Machine-learning estimates for possibly hypothetical materials (not simulated directly)

| Compound | Symmetry | Theory | Electron-phonon resistivity at 300 K [μΩ·cm] |
|---|---|---|---|
| Sc2GaN | P63/mmc | ML-PBEsol + SOC | 31.4 |
| La4Rh7Sb6 | Im-3m | ML-DFT (r2SCAN) | 111 |
| Pt2CoTi | I4/mmm | ML-DFT (r2SCAN) | 13.6 |
| Ir3Ga5 | P-4n2 | ML-PBEsol + SOC | 97 |
| Re2NbBaN6 | Amm2 | ML-DFT (r2SCAN) | 167 |
| Ga2Au8Y | Pmmn | ML-DFT (r2SCAN) | 27.7 |
| ZnSm | Pbcm | ML-DFT (r2SCAN) | 136 |
| Al2Au3Sr | Pnma | ML-DFT (r2SCAN) | 42.8 |